Estimates from a network trained on simulations for possibly hypothetical materials

Ag2HgCaF6 in P2_1/c, no. 14; ML-r2SCAN; effective mass of holes: 11 m0
Na3SrW4O12 in P4_2mc, no. 105; ML-r2SCAN; estimated bandgap: 0.0 eV
YRh on InAlAs2(110); ML-r²SCAN with HSE06 band edges (remark: this method failed a lab check); barrier height ΦBn: 0.3 eV
La3Co8Tl2 in P-3m1, no. 164; ML-PBEsol; bulk modulus K: 93 GPa
a-Si–H (36 at.% Si and 64 at.% H, 2.073 g/cm3); ML-r²SCAN+rVV10 (remark: a learned potential made the glass); formation energy E_f: 0.2 eV atom⁻¹
CaHfO3/Sr0.5Ca0.5SnO3 heterojunction (substrate: La0.5Y0.5Al0.25Lu0.75O3(001)); an ML model of a dielectric-dependent hybrid+SOC (remark: this method failed a lab check); conduction band step from the first layer to the second layer: -2.5 eV
P4/mmm NbRu (101)/Pm-3m Ca3PN (110) interface; ML-r²SCAN+rVV10 with HSE06 band edges (remark: this method failed a lab check); barrier height ΦBn: 1.1 eV
(Th,Ti)Ox-inserted amorphous SiO2/HfO2 (inserted cations: 50% Th, 50% Ti); ML-r2SCAN (remark: a learned potential made the glass; this method failed a lab check; the HfO2 is largely crystalline); ΔVt: -0.22 V
InGaAs2 (001) contacted by TaNi2; ML-r2SCAN; γ_int: 1.0 J/m²
9R-cesium nickel fluoride; ML-r²SCAN+U (remark: without LO-TO splitting); top zone-centre optical mode: 456 cm-1
Ta2O5 (100) (B-type pentoxide type) with a Ti (0001) overlayer; ML-r²SCAN+rVV10 with HSE06 band edges; barrier height ΦBn: 0.8 eV
ZrFeNi in Imma, (101) surface; ML-r2SCAN; surface formation energy: 2.3 J/m²
Cs4Ca3MgCl12 in R3, no. 146; ML-r²SCAN+rVV10; estimated bandgap: 5.9 eV
amorphous Zr0.8La0.2O1.16N0.5 on Si; ML-r²SCAN with hybrid band edges (remark: a learned potential made the glass; this method failed a lab check); conduction band discontinuity (insulator relative to the semiconductor): 0.9 eV
Sr2CuIn3 in Cm, no. 8; ML-r2SCAN; resistivity ρ at 300 K: 34 micro-ohm cm
SnO (001) (litharge type) with a Pt3Sn (111) overlayer; ML-r²SCAN+rVV10 with HSE06 band edges; barrier height ΦBn: -0.2 eV
LaRh8 in P-31m, no. 162; ML-r2SCAN; bulk modulus K: 201 GPa
GaAsSb (Sb fraction 0.8125)/InAlAs (In fraction 0.6875) heterojunction (substrate: InP(001)); ML-HSE06+SOC (remark: this method failed a lab check); conduction band step from the first layer to the second layer: -0.4 eV
Ba2ZnNiTe2O10 in C2/m, no. 12; ML-r2SCAN; estimated bandgap: 2.0 eV
Re3La on amorphous ZrO2; ML-r2SCAN (remark: a learned potential made the glass); unrelaxed work of separation: 3.0 J/m²
a-La17Se35Si19Te29; ML-r²SCAN with HSE06's shift (remark: a learned potential made the glass; this method failed a lab check); estimated Tauc gap: 1.8 eV
crystalline Ir3Hf/a-HfO2 interface, interfacial oxygen 4.5 nm⁻²; ML-r2SCAN (remark: a learned potential made the glass; this method failed a lab check); effective work function: 4.8 eV
a-Ta0.49Zr0.31Ti0.2O2.245; ML-r2SCAN (remark: a learned potential made the glass); εs: 22
F-43m InP (110) with a Fm-3m ThO2 (111) overlayer; ML-r²SCAN+rVV10 (remark: this method failed a lab check); work of separation W_sep: 0.7 J/m²